Q: What does ML-r2SCAN+rVV10 give for BaGe3S4 [Pm]?
A: The energy of formation is -0.9 eV per atom.